Estimates for ideal, clean interfaces

Pt(001) on Al-terminated Ti3AlC2(0001)
functional: surrogate r2SCAN+rVV10
remark: this method has passed no lab check, and failed one on pairs that react
work of interfacial separation per unit area: 5.58 J/m²

Ti3SiC2(0001) deposited on ZrW2(111)
functional: surrogate r2SCAN+rVV10
interface separation energy: 5.5 J/m²

Cu(001) on PtCoO2(01−12)
functional: surrogate r2SCAN+rVV10
remark: this method has passed no lab check, and failed one on pairs that react
work of interfacial separation per unit area: 2.4 J/m²

NbIr(100) deposited on TaNi2(001)
functional: surrogate r2SCAN+rVV10
interface separation energy: 4.81 J/m²

Mg2Si(111) deposited on cubic ZnS(111)A
functional: surrogate r2SCAN+rVV10
interface separation energy: 1.07 J/m²

GaSb(110) deposited on SnTe(110)
functional: surrogate r2SCAN+rVV10
interface separation energy: 0.77 J/m²

NdCd(110) deposited on Ti(10-11)
functional: surrogate r2SCAN+rVV10
interface separation energy: 2.8 J/m²

TiSi2(001) [Cmcm] deposited on BaMg2Bi2(0001)
functional: surrogate r2SCAN+rVV10
remark: this method failed a lab check: work of separation
interface separation energy: 0.94 J/m²

Nb(110) deposited on YGe3(001)
functional: surrogate r2SCAN+rVV10
interface separation energy: 3.04 J/m²

P-31m BaSb2O6(11-20) on P42/ncm AuBr(001)
functional: surrogate r2SCAN+rVV10
interface separation energy: 0.21 J/m²

Nb5Se4(110) deposited on Ta5Si3(211)
functional: surrogate r2SCAN+rVV10
interface separation energy: 2.06 J/m²

LiTl(110) deposited on TaB2(10-11)
functional: surrogate r2SCAN+rVV10
interface separation energy: 1.72 J/m²